Machine-learning estimates, not calculations

compound & theory & work of separation [J/m^2] \\
\hline
Im-3m Fe(100) on Pmmn Cu3Sn(001) & ML-r²SCAN+rVV10 & 2.84 \\